## Ga₂AlAu (P2₁/m, no. 11)
ML-r²SCAN results
formation energy: -0.1 eV per atom